Values estimated by a neural network for materials that may not exist (not calculations):

glassy Si26Ge14S60
functional: an ML model of a learned potential
density: 2.03 g/cm³